Approximate values from a learned model for possibly hypothetical materials (not first-principles results)

amorphous Ge16S38Se46 by ML-r2SCAN+rVV10 (remark: a learned potential made the glass) → mass density ρm 3.38 g/cm3
YRh5/Si (001) by ML-r2SCAN with HSE06 band edges (remark: this method failed a lab check) → electron barrier height 0.53 eV
Rb2Fr2OI2 in I4/mmm by ML-r2SCAN+rVV10 → hole eff. mass 1.95 mₑ
Y3Si5 on 4H-SiC(000-1) by ML-r²SCAN → energy per unit interface area 1.61 J/m^2
(101) PtRuBa2P surface in P4/nmm by ML-r²SCAN → workfunction 2.33 eV
calcite-structured CaCO3 (10−14)/Zn (0001) interface by ML-r2SCAN+rVV10 with HSE06 band edges → electron barrier height 3.49 eV
amorphous Y2O3-doped ZrO2 (14.9 mol% Y2O3) by ML-r2SCAN+rVV10 (remark: a learned potential made the glass) → mass density ρm 5.44 g/cm3
ordered Zn0.5Cd0.5 in P63/mmc by ML-r²SCAN → average linear thermal expansivity at room temperature 24.2 10⁻⁶/K
(001) Al3Cu4MgLa2 surface in P-4m2 by ML-r²SCAN → workfunction 2.72 eV
Au14Ni2CrTi7 in Cmmm by ML-r²SCAN → rigidity modulus 48.1 GPa
(103) Zr2Si surface in I4/mcm by ML-r2SCAN+rVV10 → workfunction 3.68 eV
amorphous silicon lanthanum magnesium oxide (La/(Si+La+Mg) = 0.08, Mg/(Si+La+Mg) = 0.05) by ML-HSE (remark: a learned potential made the glass) → estimated bandgap energy with band tails included 5.85 eV
CoGa3Sr9P11 in P3121 by ML-r2SCAN+rVV10, without spin-orbit coupling, over all directions → effective mass of electrons 3.6 mₑ
film of 413 MAX phase AlTi4N3 (0001) on trigonal SnSe2 (0001) by ML-r2SCAN+rVV10 (remark: this method failed a lab check) → work of separation (WoS) 3.67 J/m^2
junction between Al0.6875Ga0.3125Sb and In0.5Al0.4375Ga0.0625As0.4375Sb0.5625, coherently strained to (001)-oriented InAs by ML-HSE06 + spin-orbit coupling (remark: this method failed a lab check) → CBO (second layer relative to the first layer) -0.52 eV
W4Rh2Zn12Zr3 in R3m by ML-r²SCAN → rigidity modulus 87 GPa
cubic NaF (100)/mullite-type Bi2Al4O9 (100) stack, fit 2 by ML-r2SCAN+rVV10 with HSE06 band edges → VBO (film relative to the substrate) -2.91 eV
Sr2BiNbO6 in C2/m, neutral Sr vacancy, Sr-rich by ML-r²SCAN → E_f 6.72 eV
amorphous La2O3-Ta2O5-Bi2O3 (32 mol% Ta2O5 and 26 mol% Bi2O3, balance La2O3) by ML-r2SCAN+rVV10 (remark: a learned potential made the glass) → formation energy per atom -3.00 eV/atom
(111) Cs2KTa3O12Al2 surface in Amm2 by ML-r²SCAN → surface formation energy 1.02 J/m^2
Mg4OF6 in P42/nmc by ML-r²SCAN → static εr 6.21
AgHf2 in I4/mmm by ML-r2SCAN+rVV10 → rigidity modulus 58 GPa
AlGaInSb3 in Imm2, Cu on the In site, at the chemical potential limit most favorable to the defect by ML-r2SCAN+rVV10 with HSE06 band edges (remark: further charges may be stable) → formation energy for EF in the middle of the band gap 0.89 eV
a-In0.7Ga0.3O1.5 in contact with Si by ML-r2SCAN with hybrid band edges (remark: a learned potential made the glass; this method failed a lab check) → conduction band discontinuity (barrier for electrons) -1.38 eV
SnZnNbTi in Pmm2 by ML-r²SCAN → E_f -0.22 eV/atom
double-layer PdAsS by ML-r2SCAN+rVV10 (remark: this method failed a lab check) → reversible work of separation per unit interface area 0.458 J/m^2
V4GaNaK4O14 in P-4 by ML-r2SCAN+U → effective mass of electrons 11.7 mₑ
junction between InAs0.4375P0.5625 and In0.3125Al0.1875Ga0.5As, coherently strained to (001)-oriented In0.25Al0.75As by ML-HSE06 + spin-orbit coupling (remark: this method failed a lab check) → VBO (first layer relative to the second layer) 0.00 eV
Al4CuCa5Si5 in P-6m2 by ML-r²SCAN → K0 63 GPa
Sc4K3Te8 in C2/m by ML-r²SCAN → estimated bandgap 0.00 eV
(101) PdNi8P2 surface in P-1 by ML-RPBE → RPBE adsorption energy of H -0.48 eV
amorphous Y0.8Ta0.2O1.7 on 4H-SiC by ML-r2SCAN with hybrid band edges (remark: a learned potential made the glass; this method failed a lab check) → conduction band discontinuity (barrier for electrons) 0.15 eV